Rough figures, taken from calculations and perturbed at random

B_i in the +1 charge state in 3C-SiC was studied in approximate HSE06 (remark: The lowest form's or the saddle's largest moves, in the smaller cell and then in HSE06, add up to over 0.8 Å, so HSE06's value is less sure), where its long-range migration barrier (in all three dimensions) equals 1.04 eV.